Surrogate-model predictions (not first-principles results)

Q: What does ML-r2SCAN meta-GGA give for Co3 Fe22 Rh1 Zn4 in C2/m?
A: The R(633 nm) is 58.1 %.

Task: estimate the ML-r2SCAN meta-GGA result for Mn1 Pd1 Ru1 Si2 in I-4m2.
Answer: stiffness coefficient c33 284 GPa